* LiTe3 (Im-3m): ML-r2SCAN+rVV10 states at Fermi level with spin-orbit coupling 0.380 per eV per atom
* NbTaAg₆Se₈ (P-4m2): ML-r2SCAN+rVV10 distance to the next conduction band 0.13 eV
* SnZn₂GeP₄ (I-4): ML-r2SCAN widest phonon gap 63 cm-1
* CuSrP₄O₁₂ (C2/c), temp. 300 K: ML-r2SCAN frequency below which heat is carried (50%) 47.4 cm-1
* SnPt₆Zn₅ (Cmmm): ML-r2SCAN interband ε2 (1.5 eV) 14.8
* La6Zn4TePt3O2 (P-3m1): ML-r2SCAN resistivity times mean free path along worst axis 63 ×10⁻¹⁶ Ω m²
* AlZn₂PO₆ (C2/c), temp. 300 K: ML-r2SCAN frequency below which heat is carried (90%) 176 cm-1
* Ca₂SiBi₄ (I4/mmm): ML-r2SCAN+rVV10 states at Fermi level 0.435 per eV per atom